InLa2Mg2 (space group I4/mmm) | ML-r²SCAN | shear modulus 24.3 GPa
amorphous Si51Ta38Ge11 oxide | ML-r²SCAN+rVV10 (remark: a learned potential made the glass) | density 4.45 g/cm³
monolayer SnO on Rh(100) | ML-r²SCAN+rVV10 | unrelaxed work of separation 2.68 J/m²
S2Se4W3 (space group P-6m2), vacant W site | ML-HSE (remark: further charges may be stable) | transition level above valence band (0/-1) 0.74 eV
Ba3NiS9Sc2 (space group P63/mmc) | ML-HSE | hole mass 1.07 m_e
B18Ca2Sr (space group P4/mmm) | ML-r²SCAN | bulk modulus 156 GPa
F6GeI2Sn2 (space group Cm) | ML-r²SCAN (remark: without LO-TO splitting) | highest zone-center phonon frequency 603 cm-1
SnGeTe2 (space group Pmc21) | ML-HSE | estimated band gap 0.56 eV